Surrogate-model predictions

Al2O3, substitutional As on the O sublattice diffusing with a O vacancy, q = +1, θ-phase by estimated r2SCAN -> rate-limiting migration barrier 2.88 eV
4H-SiC, N substituting for C as a nearest neighbour of a single Cl atom replacing C by ML-estimated HSE06 -> stabilization energy of the pair in Cl_C(-1) + N_C(+1) + e⁻ → Cl_C–N_C(-1) 0.82 eV
baddeleyite-type HfO2, interstitial F atom directly beside C at an interstitial site by ML-estimated HSE06 -> binding energy (positive if they attract) (C_i(-3) + F_i(-1) → C_i–F_i(-4)) -0.18 eV
monoclinic ZrO2, Cd on Zr's site next to Y on Zr's site by ML-estimated HSE06 (remark: shallow levels aren't counted) -> +1/0 level, VBM-referenced 0.4 eV